Machine-learning estimates, not calculations

We ran estimated r²SCAN+rVV10 on CuAu(110) [P4/mmm] covered by Pa(101) [I4/mmm] and found that its work of separation is 3.57 J m⁻².
When Pbam Ca2SnO4(101) on Fd-3m Si(110) is calculated with estimated r²SCAN+rVV10, the work of separation is 1.56 J m⁻².
We ran estimated r²SCAN+rVV10 on Pnnm PtGe2(110) on Pm-3m ScF3(100) (remark: this method failed a lab check: work of separation) and found that its work of separation is 0.38 J m⁻².
When Fm-3m ZrC(100) on P-43m Cu3TaTe4(100) is calculated with estimated r²SCAN+rVV10 (remark: this method failed a lab check: work of separation), the work of separation is 0.93 J m⁻².
When KMgH<sub>3</sub>(100) [Pm-3m] covered by Sr<sub>2</sub>Ru<sub>3</sub>O<sub>10</sub>(10-1) [C2/m] is calculated with estimated r²SCAN+rVV10 (remark: this method failed a lab check: work of separation), the work of separation is 1.44 J m⁻².
We ran estimated r²SCAN+rVV10 on CdS(11-20) [P6<sub>3</sub>mc] covered by TiSi(210) [Pnma] (remark: this method failed a lab check: work of separation) and found that its work of separation is 1.1 J m⁻².
We ran estimated r²SCAN+rVV10 on Ca<sub>2</sub>GeO<sub>4</sub>(100) [Pnma] covered by ZrTe(11-20) [P-6m2] (remark: this method failed a lab check: work of separation) and found that its work of separation is 0.89 J m⁻².
We ran estimated r²SCAN+rVV10 on Ba<sub>2</sub>In<sub>2</sub>O<sub>5</sub>(100) [Ima2] covered by YB<sub>6</sub>(110) [Pm-3m] (remark: this method failed a lab check: work of separation) and found that its work of separation is 2.3 J m⁻².
When BaGeO<sub>3</sub>(001) [P2<sub>1</sub>2<sub>1</sub>2<sub>1</sub>] covered by Co(111) [Fm-3m] is calculated with estimated r²SCAN+rVV10 (remark: this method failed a lab check: work of separation), the work of separation is 0.72 J m⁻².
We ran estimated r²SCAN+rVV10 on Mg<sub>4</sub>Nb<sub>2</sub>O<sub>9</sub>(0001) [P-3c1] covered by MgB<sub>2</sub>(0001) [P6/mmm] (remark: this method failed a lab check: work of separation) and found that its work of separation is 0.68 J m⁻².
We ran estimated r²SCAN+rVV10 on Cu<sub>2</sub>HgSiS<sub>4</sub>(010) [Pmn2<sub>1</sub>] covered by Hf(10-10) [P6<sub>3</sub>/mmc] (remark: this method failed a lab check: work of separation) and found that its work of separation is 2.71 J m⁻².
We ran estimated r²SCAN+rVV10 on Sc<sub>2</sub>Te<sub>3</sub>(001) [Fddd] covered by Li(110) [Im-3m] (remark: this method failed a lab check: work of separation) and found that its work of separation is 1.14 J m⁻².
When ZnSnSb<sub>2</sub>(110) [I-42d] covered by RbLuSe<sub>2</sub>(10-14) [R-3m] is calculated with estimated r²SCAN+rVV10, the work of separation is 0.46 J m⁻².
When Ce(111) deposited on Ca-terminated orthorhombic perovskite-type CaSnO<sub>3</sub>(010) is calculated with estimated r²SCAN+rVV10 (remark: this method failed a lab check: a work of adhesion's change between two substrates), the work of separation is 1.6 J m⁻².
We ran estimated r²SCAN+rVV10 on HoTl(100) [Pm-3m] covered by LaSb(100) [Fm-3m] and found that its work of separation is 1.58 J m⁻².
We ran estimated r²SCAN+rVV10 on MgGeN<sub>2</sub>(010) [Pna2<sub>1</sub>] covered by Pd<sub>4</sub>S(100) [P-42<sub>1</sub>c] (remark: this method failed a lab check: work of separation) and found that its work of separation is 2.43 J m⁻².
When F-43m NiMnSb(100) on Pm-3m ZrRh3(100) is calculated with estimated r²SCAN+rVV10, the work of separation is 4.11 J m⁻².
When TiAl<sub>3</sub>(001) [I4/mmm] covered by Au(110) [Fm-3m] is calculated with estimated r²SCAN+rVV10, the work of separation is 3.21 J m⁻².
When SrCuAs(0001) [P6<sub>3</sub>/mmc] covered by Ir(111) [Fm-3m] is calculated with estimated r²SCAN+rVV10 (remark: this method failed a lab check: work of separation), the work of separation is 1.64 J m⁻².
We ran estimated r²SCAN+rVV10 on Ti<sub>5</sub>Se<sub>4</sub>(100) [I4/m] covered by ZrTe<sub>3</sub>(001) [P2<sub>1</sub>/m] and found that its work of separation is 0.4 J m⁻².
When CrN(100) [Fm-3m] covered by TlAsS<sub>2</sub>(001) [P2<sub>1</sub>/c] is calculated with estimated r²SCAN+rVV10, the work of separation is 0.8 J m⁻².
We ran estimated r²SCAN+rVV10 on P4/nmm BiOF(001) on F-43m BN(110) and found that its work of separation is 1.16 J m⁻².
When Ho(0001) [P6<sub>3</sub>/mmc] covered by YPt<sub>2</sub>(111) [Fd-3m] is calculated with estimated r²SCAN+rVV10, the work of separation is 3.77 J m⁻².
We ran estimated r²SCAN+rVV10 on KAlF<sub>4</sub>(001) [P4/mbm] covered by Mo<sub>3</sub>Te<sub>4</sub>(10-11) [R-3] (remark: this method failed a lab check: work of separation) and found that its work of separation is 0.19 J m⁻².
We ran estimated r²SCAN+rVV10 on HfSe<sub>2</sub>(0001) [P-3m1] covered by Nb<sub>3</sub>Sn(111) [Pm-3n] (remark: this method failed a lab check: work of separation) and found that its work of separation is 1.37 J m⁻².
We ran estimated r²SCAN+rVV10 on Co<sub>2</sub>FeAl(111) [Fm-3m] covered by Ti<sub>2</sub>GaN(0001) [P6<sub>3</sub>/mmc] and found that its work of separation is 4.98 J m⁻².
When BiGaO<sub>3</sub>(100) [Pcca] covered by ZnO(10-10) [P6<sub>3</sub>mc] is calculated with estimated r²SCAN+rVV10, the work of separation is 1.6 J m⁻².
We ran estimated r²SCAN+rVV10 on BaAgSb(10-12) [P6<sub>3</sub>/mmc] covered by MgAg(110) [Pm-3m] (remark: this method failed a lab check: work of separation) and found that its work of separation is 1.24 J m⁻².
When Sb<sub>2</sub>S<sub>3</sub>(100) [Pnma] covered by ZrRu(110) [Pm-3m] is calculated with estimated r²SCAN+rVV10 (remark: this method failed a lab check: work of separation), the work of separation is 2.51 J m⁻².
We ran estimated r²SCAN+rVV10 on TiO<sub>2</sub>(100) [P4<sub>2</sub>/mnm] covered by AuBr(001) [P4<sub>2</sub>/ncm] and found that its work of separation is 0.2 J m⁻².
We ran estimated r²SCAN+rVV10 on YGe(111) [Cmcm] covered by Ta(110) [Im-3m] and found that its work of separation is 3.32 J m⁻².
When Fm-3m Pt(100) on Fd-3m Fe3O4(100) is calculated with estimated r²SCAN+rVV10, the work of separation is 3.37 J m⁻².